Rough figures, taken from calculations and perturbed at random.

For a BiTeBr/ZrS2 van der Waals heterostructure, we find the approximate r2SCAN+rVV10 with HSE06 band edges barrier height for electrons going from ZrS2 to BiTeBr to be -0.33 eV.
In the case of Al on Hf's site next to Ti on Hf's site in HfO2 (Pca21), the binding energy for neutral pair from neutral constituents (positive = bound) from approximate HSE06 is about 0.03 eV.
If approximate r2SCAN is used for C substituting for Ge or Si at the Ge/Si(001) heterointerface (0.84×10¹⁴ atoms/cm²), the resulting band offset shift (Ge − Si) is about -0.01 eV.
The barrier height for holes going from InAs0.375P0.625 to InAs for the junction between InAs0.375P0.625 and InAs, coherently strained to (001)-oriented GaSb, according to approximate HSE06 + SOC, is about -0.33 eV.
Our approximate HSE06 estimate of the energy of segregation to the interface from within Al0.5Ga0.5As for Mn replacing Al or Ga at the interface of Al0.5Ga0.5As grown on GaAs(001) (1.56×10¹⁴ atoms/cm²) is about 0.0 eV.
Evaluating the barrier height for holes going from BaCu4S3 to BaTiO3 for β-BaCu4S3(011)/tetragonal BaTiO3(210) with approximate r2SCAN+rVV10 with HSE06 band edges gives 2.23 eV.
Turning to B_Ge or B_Si at the interface between Si and the Si0.75Ge0.25(001) substrate (1.66×10¹⁴ atoms/cm²) (remark: the alloy is an ordered stand-in), the approximate HSE06 energy of segregation to the interface from within Si0.75Ge0.25 amounts to about -0.05 eV.
System: a Mo0.5W0.5Te2/ZrS2 van der Waals heterostructure (remark: unreliable, as it has next to no gap; this method failed a lab check: barrier for holes); functional: approximate r2SCAN+rVV10 with HSE06 band edges; barrier height for holes going from ZrS2 to Mo0.5W0.5Te2: -1.97 eV.
